* Zn3BeTe4 (space group #215), Te_i migration, path: the easiest: ML-r2SCAN+rVV10 on a learned potential's paths migration barrier 0.18 eV
* Ca3Ga2N4 (space group #15), (1 0 0) surface plane: ML-DFT-r2SCAN ionization potential 2.41 eV